Calculated results with some random noise added

Calculations on the nearest-neighbour configuration of a single N interstitial and substitutional P on the N site in wurtzite GaN with approximate HSE06 yield a Fermi-level-dependent binding energy at mid-gap of -0.21 eV.
With approximate HSE06, we obtain for a nearest-neighbor pair of a V_N vacancy and Mg substituting for Al in wurtzite AlN an energy released by the reaction Mg_Al(-1) + v_N(0) → Mg_Al–v_N(-1) of 0.68 eV.